amorphous Co74B18Hf8 / ML-r2SCAN meta-GGA (remark: a learned potential made the glass) / mean number of nearest neighbours 12
Ge$_{33}$Si$_{29}$Se$_{38}$ glass (at.%) / ML-r²SCAN+rVV10 (remark: a learned potential made the glass) / mean number of nearest neighbours 3
Ta$_{62}$Zr$_{9}$H$_{29}$ glass (at.%, density 2.323 g/cm³) / ML-r²SCAN+rVV10 (remark: a learned potential made the glass; the potential biases the coordination) / mean number of nearest neighbours 8
Ge$_{8}$As$_{19}$Se$_{73}$ glass (at.%) / ML-r²SCAN+rVV10 (remark: a learned potential made the glass) / mean number of nearest neighbours 2
amorphous C91B9 at 3.440 g/cm³ / ML-r²SCAN+rVV10 (remark: a learned potential made the glass; the potential biases the coordination) / mean number of nearest neighbours 4
Si$_{11}$Sb$_{37}$Se$_{52}$ glass (at.%) / ML-r²SCAN+rVV10 (remark: a learned potential made the glass) / mean number of nearest neighbours 3
glassy W$_{40}$Ni$_{34}$B$_{26}$ (at.%) / ML-r2SCAN meta-GGA (remark: a learned potential made the glass) / mean number of nearest neighbours 12
amorphous B43H41N16 at 2.346 g/cm³ / ML-r²SCAN+rVV10 (remark: a learned potential made the glass; the potential biases the coordination) / mean number of nearest neighbours 5
Ge$_{42}$Te$_{45}$Se$_{13}$ glass (at.%) / ML-r²SCAN+rVV10 (remark: a learned potential made the glass) / mean number of nearest neighbours 3
amorphous In17Te68S15 / ML-r²SCAN+rVV10 (remark: a learned potential made the glass) / mean number of nearest neighbours 3
glassy La$_{61}$Ge$_{29}$Sb$_{10}$ (at.%) / ML-r²SCAN+rVV10 (remark: a learned potential made the glass) / mean number of nearest neighbours 10
amorphous C95H5 at 2.608 g/cm³ / ML-r²SCAN+rVV10 (remark: a learned potential made the glass; the potential biases the coordination) / mean number of nearest neighbours 3
amorphous Si49H51 at 2.253 g/cm³ / ML-r²SCAN+rVV10 (remark: a learned potential made the glass; the potential biases the coordination) / mean number of nearest neighbours 4
glassy Co$_{70}$Zr$_{16}$Ta$_{14}$ (at.%) / ML-r2SCAN meta-GGA (remark: a learned potential made the glass) / mean number of nearest neighbours 12
Bi$_{10}$Si$_{63}$Te$_{27}$ glass (at.%) / ML-r²SCAN+rVV10 (remark: a learned potential made the glass) / mean number of nearest neighbours 4
glassy Ti$_{49}$Nb$_{41}$Si$_{10}$ (at.%) / ML-r2SCAN meta-GGA (remark: a learned potential made the glass) / mean number of nearest neighbours 12
In$_{17}$Te$_{21}$Se$_{25}$S$_{37}$ glass (at.%) / ML-r²SCAN+rVV10 (remark: a learned potential made the glass) / mean number of nearest neighbours 3
amorphous Ge20Sb12Zr68 / ML-r²SCAN+rVV10 (remark: a learned potential made the glass) / mean number of nearest neighbours 11
amorphous Al32Te40Se28 / ML-r²SCAN+rVV10 (remark: a learned potential made the glass) / mean number of nearest neighbours 3
amorphous Ni71Mg9Ta20 / ML-r2SCAN meta-GGA (remark: a learned potential made the glass) / mean number of nearest neighbours 12
Ba$_{22}$Si$_{20}$Se$_{44}$S$_{14}$ glass (at.%) / ML-r²SCAN+rVV10 (remark: a learned potential made the glass) / mean number of nearest neighbours 4
glassy Hf$_{55}$Ca$_{45}$ (at.%) / ML-r2SCAN meta-GGA (remark: a learned potential made the glass) / mean number of nearest neighbours 12
Co$_{15}$Si$_{26}$N$_{52}$O$_{7}$ glass (at.%, density 2.405 g/cm³) / ML-r²SCAN+rVV10 (remark: a learned potential made the glass; the potential biases the coordination) / mean number of nearest neighbours 4
glassy W$_{66}$Ba$_{31}$P$_{3}$ (at.%) / ML-r2SCAN meta-GGA (remark: a learned potential made the glass) / mean number of nearest neighbours 11